Rough figures, taken from calculations and perturbed at random

{"compound": "HfO2", "space_group": "Pca21", "system": "Al on Hf's site next to Sr on Hf's site", "method": "approximate DFT-HSE06", "remark": "the host may rearrange around Al_Hf–Sr_Hf(0)", "E_bind (neutral pair from neutral constituents, isolated defects minus complex) [eV]": 1.11}
{"compound": "monoclinic ZrO2", "system": "defect pair of an Al dopant on a Zr site and a Sc dopant on a Zr site (Al_Zr–Sc_Zr)", "method": "approximate DFT-HSE06", "remark": "the host may rearrange around Al_Zr–Sc_Zr(0)", "E_bind ((Al_Zr-Sc_Zr)^{0} from Al_Zr^{0} + Sc_Zr^{0}, isolated defects minus complex) [eV]": 0.99}
{"compound": "4H-SiC", "space_group": "P63mc", "system": "Ga on Si's site next to a vacancy of Si", "method": "approximate DFT-HSE06", "remark": "Ga_Si–v_Si(0) can rearrange into a lower defect; Ga_Si–v_Si can rearrange into a lower defect; v_Si can rearrange into a lower defect", "E_bind (p-type limit, E_F = E_v, isolated defects minus complex) [eV]": 0.27}
{"compound": "diamond cubic Si", "space_group": "Fd-3m", "system": "defect pair of substitutional Zn and a Fe interstitial (Zn_Si–Fe_i)", "method": "approximate DFT-HSE06", "E_bind (n-type limit, E_F = E_c, isolated defects minus complex) [eV]": 1.03}